Estimated by a model fitted to DFT

Formula & Space group & System & Theory & Remark & Result \\
\hline
4H-SiC & - & complex of phosphorus at a silicon site and a silicon vacancy & surrogate HSE06 & - & energy gain upon P_Si(+1) + v_Si(0) → P_Si–v_Si(+1) 0.03 eV \\
YF3 & - & mobile interstitial Br carrying total charge +1, orthorhombic & surrogate HSE06 & - & hopping barrier for long-range diffusion 0.98 eV \\
BeO & P63mc & vanadium migration by the interstitial mechanism, wurtzite, charge 0 & ML-HSE06 hybrid DFT & - & migration barrier 1.42 eV \\
beta-Ga2O3 & - & tellurium in place of one oxygen atom paired with a lithium interstitial & ML-HSE06 & shallow levels aren't counted & ε(+3/+1) − E_V 1.33 eV \\
bulk 2H-WS2 & - & nearest-neighbour configuration of substitutional In on the W site and substitutional In on the W site & estimated HSE06 & - & neutral complex dissociation energy -0.17 eV \\
anatase (TiO2) & - & Zr-on-Ti substitution directly beside S on the O sublattice & ML-predicted HSE06 & shallow levels aren't counted & ε(+4/+2) measured down from the conduction band edge 1.62 eV \\
quartz-type GeO2 & - & P-on-O substitution with Y at a site normally held by Ge as its nearest neighbour & ML-predicted HSE06 & - & binding energy (attraction positive) for P_O(+2) + Y_Ge(0) → P_O–Y_Ge(+2) 4.17 eV \\
beta-Si3N4 & P63/m & complex of Ba at a Si site and interstitial H & surrogate HSE06 & shallow levels aren't counted & 0/-1 thermodynamic level (from VBM) 1.6 eV \\
monoclinic ZrO2 & - & In_Zr-Si_Zr pair & ML-estimated HSE06 & - & Fermi-level-dependent binding energy at the host's own trapped hole's level 0.48 eV \\
2H-AlN & - & substitutional Mg on the Al sublattice next to a Sr_Al substitution & ML-HSE06 & - & reaction energy gain for Mg_Al(-1) + Sr_Al(-1) → Mg_Al–Sr_Al(-2) -0.52 eV \\
HfZrO4 & Pc & Ta on Zr's site next to interstitial O, an ordered alloy & estimated HSE06 & shallow levels aren't counted & ε(-3/-5) above the valence band maximum 5.44 eV \\
Si2N2O & Cmc21 & interstitial Cr in the first coordination shell of the O_Si substitutional defect & ML-HSE06 & - & Fermi-level-dependent binding energy at the conduction band's bottom 2.65 eV \\